1. Re3Y/a-HfSiO4: ML-r2SCAN (remark: a learned potential made the glass; this method failed a lab check) effective work function 3.77 eV
2. Pb2UF8 (P1): ML-r²SCAN+U mean electron effective mass 36 m_e
3. HgSr2SbP (I-4): ML-r2SCAN static dielectric constant 23.1
4. Zn0.5Cd0.5S/Si0.96875Ge0.03125 on Si0.25Ge0.75(001): ML-HSE06 with spin–orbit coupling (remark: this method failed a lab check) electron barrier from the first layer into the second -0.26 eV
5. amorphous Ge24Si11As12Se53: ML-r²SCAN+D3 (remark: a learned potential made the glass) formation energy -0.18 eV/atom
6. Ni2ErCP (Cmcm): ML-r2SCAN (remark: 4f levels left out) estimated band gap 0.00 eV
7. Cu3Zn9Sr (C2/m), (201) facet: ML-r2SCAN surface energy 1.04 J/m2
8. cubic TiRu(100)/rhombohedral CaCN2(11-20) interface: ML-r²SCAN+rVV10 with HSE06 band edges (remark: this method failed a lab check) electron barrier 1.82 eV
9. Ba2Sn3O8 (C2/m), interstitial H: ML-HSE06 (remark: further charges may be stable) transition level above valence band (+1/0) 3.78 eV
10. Fe2ScTbSi4 (P21/m): ML-r2SCAN bulk modulus 122 GPa
11. EuLi2GeS4 (I-42m), neutral Vac_S, S-rich chemical potentials: ML-r²SCAN+rVV10 formation energy 2.49 eV
12. amorphous Tm0.8Tb0.2O1.5 on GaAs: ML-r²SCAN with hybrid band edges (remark: a learned potential made the glass; this method failed a lab check; 4f levels left out) electron barrier 1.83 eV